These calculated values have been blurred a little, so none is exact.

The approximate DFT (r2SCAN) prediction for the intergranular segregation free energy of Bi in Ni at 550 K is -1.13 eV.
Result for arsenic at the tellurium position (As_Te) in sphalerite-type CdTe, approximate hybrid DFT (HSE06) level, metastable acceptor ionization energy (-1/0): about 0.1 eV.
For Br in an interfacial interstitial site of the Si0.75Ge0.25/Si(110) heterostructure (1.19×10¹⁴ per cm²) (remark: another sort of site lies lower; the alloy is an ordered stand-in), we find the approximate DFT (r2SCAN) interface segregation energy E_seg with respect to bulk Si to be -0.1 eV.
Based on approximate PBE0, the pair binding energy for (In_Hf–Nb_Hf)⁻² from In_Hf⁻¹ + Nb_Hf⁻¹ (energy cost of separating the pair) for the indium–niobium complex (In_Hf–Nb_Hf) in m-HfO2 is estimated at -0.5 eV.
The predicted electron SBH shift for S_Si in the film at the a-Ti0.50Si0.50/Si interface (sample 18, site 2, neighbors: 4 Si), using approximate HSE06 + SOC, is about -0.78 eV.
The approximate DFT (r2SCAN) number for the diffusion activation energy Q of V_Ta-mediated Zr_Ta diffusion in Ta (Im-3m, bcc) is 3.3 eV.
